La$_{2}$Be$_{2}$SiO$_{7}$ (No. 113), neutral missing O atom, O-rich conditions | ML-DFT-r2SCAN | defect formation energy 6.5 eV
CuBe(201) slab (No. 123) | ML-DFT-r2SCAN | work function 4.7 eV
LiHg$_{2}$PtSe$_{4}$(102) slab (No. 82) | ML-r2SCAN+rVV10 | surface energy 0.4 J/m2
Sc$_{4}$RuCu$_{2}$Hg (No. 5) | ML-DFT-r2SCAN | energy of formation -0.4 eV/atom
CaAu2Si2 (I4/mmm) | ML-DFT-r2SCAN (remark: without LO-TO splitting) | top optical phonon 438 cm-1
K(110) bonded to wolframite-type InTaO$_{4}$(010) | ML-r2SCAN+rVV10 with HSE06 band edges | electron barrier 1.2 eV
monolayer MoTe$_{2}$ supported on HfTe$_{2}$ | ML-r2SCAN+rVV10 with HSE06 band edges (remark: this method failed a lab check) | electron barrier 1.1 eV
cubic AgBr(110)/rhombohedral Bi$_{2}$Te$_{3}$(0001) interface | ML-r2SCAN+rVV10 (remark: this method failed a lab check) | work of separation 0.4 J/m²
Ru(0001) on KBr(001) (rock salt structure) | ML-r2SCAN+rVV10 with HSE06 band edges | electron barrier 2.2 eV
amorphous SiO2/HfO2 with an oxide layer of 75% C and 25% Sc | ML-DFT-r2SCAN (remark: a learned potential made the glass; this method failed a lab check; the HfO2 is largely crystalline) | threshold shift -0.46 V
In0.125Ga0.875As/In0.5Ga0.5As on GaAs(110) | ML-HSE06+SOC (remark: this method failed a lab check) | hole barrier from the first layer into the second -0.2 eV
KSF$_{5}$ (No. 62) | ML-DFT-r2SCAN (remark: without LO-TO splitting) | top optical phonon 780 cm-1
IrGe$_{31}$Sb$_{8}$As$_{24}$ (No. 8) | ML-r2SCAN+rVV10 | estimated band gap 0.0 eV
SrRh$_{6}$SbAs$_{3}$ (No. 187) | ML-DFT (LDA) | shear modulus 69 GPa
Mg3Rh2Au (P4/mmm) | ML-DFT-r2SCAN | phonon-limited resistivity at 300 K 5 μΩ cm
PdSn–AlN(10-10) interface | ML-r2SCAN with HSE06 band edges (remark: this method failed a lab check) | electron barrier 3.0 eV